# Approximate values from a learned model for possibly hypothetical materials

Calculations on AuPd3Ti in P-1, no. 2 with ML-r2SCAN meta-GGA yield a formation energy of -0.5 eV per atom.

Calculations on AuSr2P2 in Immm, no. 71 with ML-r2SCAN+rVV10 yield a formation energy of -1.0 eV per atom.

Calculations on YAs4 in I-43m with ML-r2SCAN meta-GGA yield a formation energy of -0.5 eV per atom.

Calculations on GaIn2Mg in I4/mcm, no. 140 with ML-r2SCAN meta-GGA yield a formation energy of 0.0 eV per atom.